Estimated by a model fitted to DFT

1. quartz (SiO2) (P3221), N on the O sublattice and substitutional Cu on the Si site on neighbouring sites: surrogate HSE06 binding energy of the pair in charge state -3 -0.85 eV
2. germanium, Bi-on-Ge substitution adjacent to a vacant Ge site: ML-HSE06 fixed-charge binding energy (q = -3) 1.75 eV